Machine-learning estimates (not calculations).

* Au$_3$La$_3$As$_4$ (space group I$\bar{4}$3d): ML-r2SCAN+rVV10 and r2SCAN hole polaron binding 5.6 meV
* SrZn2O3 (space group Immm): ML-r2SCAN hole polaron binding 220 meV
* Hf$_2$N$_2$Te (space group Immm): ML-r2SCAN hole polaron binding 44 meV
* ScLaBa$_2$O$_6$ (space group P222$_1$): ML-r2SCAN hole polaron binding 261 meV
* Ac11Y5O24 (space group C2): ML-r2SCAN hole polaron binding 282 meV
* HfNBr (space group R$\bar{3}$m): ML-r2SCAN+rVV10 and r2SCAN hole polaron binding 82 meV
* M-fergusonite NbPrO$_4$: ML-r2SCAN hole polaron binding 271 meV
* ScLaBaSe$_2$S$_2$ (space group I4$_1$22): ML-r2SCAN+rVV10 and r2SCAN hole polaron binding 58 meV
* Al$_2$SiSe (space group P6$_3$): ML-r2SCAN hole polaron binding 16.3 meV
* MgAg$_2$SiSe$_4$ (space group P1): ML-r2SCAN hole polaron binding 30 meV
* SnHf$_9$O$_{20}$ (space group C2/m): ML-r2SCAN hole polaron binding 313 meV
* LaSF (space group P$\bar{6}$m2): ML-r2SCAN hole polaron binding 110 meV